Source of all values: a machine-learned model estimating the named method's output, not calculations or measurements. Some random noise has been added.

For a system consisting of a pair made of a Ti interstitial defect and substitutional F on the O site in ZrSiO4 (zirconium silicate) (I41/amd), the ML-estimated HSE association energy (neutral defects, positive means attraction) is -0.5 eV.
Our ML-estimated HSE estimate of the pair binding energy (neutral defects, isolated defects minus complex) for a sulfur–ruthenium defect pair (S_O–Ruᵢ) in rutile SnO₂ is 1.1 eV.
Question: For Mg at a site normally held by Te directly beside the Se_Mo substitutional defect in single-layer MoTe2, what is the defect-pair binding energy (all species neutral, positive for attraction) in ML-estimated HSE? Answer: about 1.96 eV.
At the ML-estimated HSE level, the pair binding energy (isolated defects minus complex) for neutral pair from neutral constituents for the S$_{\mathrm{O}}$–Cr$_{\mathrm{i}}$ pair in α-quartz germanium oxide is -0.2 eV.
The binding energy of the complex for neutral pair from neutral constituents (positive if bound) obtained with ML-estimated HSE for P on Sb's site next to Zr on Ga's site in zinc-blende GaSb (F-43m) is about 1.2 eV.
The ML-estimated HSE data give the binding energy of the complex for neutral pair from neutral constituents (positive = bound) for a nearest-neighbor P_{O}–Li_{i} pair in rutile (TiO2) as about 1.5 eV.
For a system consisting of a phosphorus–silver defect pair (P_Te–Ag_Cd) in cadmium(II) telluride (CdTe), the ML-estimated HSE binding energy (positive if they attract) (between neutral defects) is 0.0 eV.
Within the ML-estimated HSE approximation, the complex binding energy for neutral pair from neutral constituents (energy released on pairing) for the Re-P pair (ReCa–PF) in cubic calcium fluoride takes the value about 6.84 eV.
Within the ML-estimated HSE approximation, the pairing energy (isolated neutral defects minus neutral pair, positive if bound) for the nearest-neighbour pair of one Mn atom adsorbed on the sheet and one Sc atom adsorbed on the sheet in single-layer WS2 takes the value about 2.9 eV.
In ML-estimated HSE, the binding energy (neutral pair from neutral constituents, energy released on pairing) associated with a complex of phosphorus-site hydrogen and chromium at an interstitial site (H$_{\mathrm{P}}$–Cr$_{\mathrm{i}}$) in 3C-GaP is 2.94 eV.
At the ML-estimated HSE level, the binding energy (positive if they attract) (between neutral defects) for the Pd<sub>i</sub>-Se<sub>O</sub> complex in anatase titanium dioxide (I4<sub>1</sub>/amd, no. 141) is 0.7 eV.
For Te on As's site next to interstitial Cr in zinc-blende AlAs (F-43m), the pair binding energy for neutral pair from neutral constituents (isolated defects minus complex) at the ML-estimated HSE level of theory is about 0.5 eV.
